crystal; symmetry; system; method; remark; result
ScAu₂Al(110) surface; Fm-3m; -; ML-r²SCAN; -; electron work function 4.06 eV
FeSi₃; Fm-3m; -; ML-r²SCAN; -; direction-averaged coefficient of linear thermal expansion (CLTE) at 300 K 10.2 10⁻⁶/K
monolayer WSSe (S side down) on Ir(110); -; -; ML-r2SCAN+rVV10; -; unrelaxed W_sep 1.72 J m-2
Mg₃CoCa₂(100) surface; Cmmm; -; ML-r²SCAN; -; surface energy σ 0.66 J m-2
Rb₃Am₃Sn₄C₂O₁₈(100) surface; C2/c; from the bulk band edges; ML-HSE06; -; ionization potential (IP) 4.52 eV
Pt(001)/α-cristobalite-type SiO₂(111); -; -; ML-r2SCAN+rVV10 with HSE06 band edges; -; Schottky barrier height for electrons 5.37 eV
Li2CuSiS4; Pmn21; -; ML-r²SCAN; -; shear modulus 16.2 GPa
amorphous Ga-P-Au (21 at.% P and 14 at.% Au, balance Ga); -; -; ML-r²SCAN; a learned potential made the glass; εs 19.9